Surrogate-model predictions

Compound; Symmetry; System; Theory; Remark; Result
α-quartz silica; P3₂21; Si-site Zn complexed with a native O interstitial; surrogate HSE06 hybrid DFT; shallow levels aren't counted; ε(2-/4-) − E_v 5.66 eV
4H-SiC; P63mc; F on Si's site next to interstitial N; ML-HSE06 hybrid DFT; shallow levels aren't counted; ε(+/0) − E_v 1.48 eV
zincblende SiGe; -; Ge-site Re complexed with an interstitial Li atom, alloy in an ordered configuration; ML-predicted HSE06 hybrid DFT; shallow levels aren't counted; ε(2+/+) − E_v 0.55 eV
IGZO; P2/m; O-on-In antisite complexed with a native O interstitial, alloy in an ordered configuration; estimated HSE06 hybrid DFT; shallow levels aren't counted; ε(+/0) − E_v 1.71 eV
gallium nitride; -; Ga-site Nb complexed with a N monovacancy; ML-HSE06 hybrid DFT; shallow levels aren't counted; ε(+/0) − E_v 2.31 eV
c-boron nitride; -; B-site Fe complexed with a B monovacancy; ML-predicted HSE06 hybrid DFT; shallow levels aren't counted; ε(-/2-) − E_v 2.99 eV
aluminum nitride; -; Al-site Mg complexed with Al-site Sn; ML-predicted HSE06 hybrid DFT; shallow levels aren't counted; ε(+/0) − E_v 0.23 eV
β-gallium(III) oxide; -; O-site C complexed with O-site N; surrogate HSE06 hybrid DFT; shallow levels aren't counted; ε(3+/+) − E_v 2.63 eV
wurtzite beryllium oxide; -; interstitial N atom complexed with an interstitial Na atom; ML-estimated HSE06 hybrid DFT; shallow levels aren't counted; ε(+/0) − E_v 2.9 eV
rhombohedral LAO; -; La monovacancy complexed with an interstitial vanadium atom; surrogate HSE06 hybrid DFT; shallow levels aren't counted; ε(-/2-) − E_v 4.19 eV
sapphire (aluminum oxide); -; O monovacancy complexed with an interstitial Fe atom; surrogate HSE06 hybrid DFT; shallow levels aren't counted; ε(+/0) − E_v 5.42 eV
2H-WSe2; P63/mmc; La on W's site next to interstitial vanadium (V, which isn't a vacancy); estimated HSE06 hybrid DFT; shallow levels aren't counted; ε(+/0) − E_v 0.43 eV
tetragonal STO; I4/mcm; Ti-site Cu complexed with Ti-site Na; estimated HSE06 hybrid DFT; shallow levels aren't counted; ε(4-/5-) − E_v 1.69 eV
cubic scandia; -; Sc-site In complexed with an interstitial H atom; ML-estimated HSE06 hybrid DFT; shallow levels aren't counted; ε(+/-) − E_v 3.77 eV
polar orthorhombic hafnia; Pca2₁; O-site Se complexed with Hf-site Ti; surrogate HSE06 hybrid DFT; shallow levels aren't counted; ε(2+/0) − E_v 1.87 eV
Si2N2O; Cmc21; B on Si's site next to Cl on O's site; ML-estimated HSE06 hybrid DFT; shallow levels aren't counted; ε(0/2-) − E_v 5.7 eV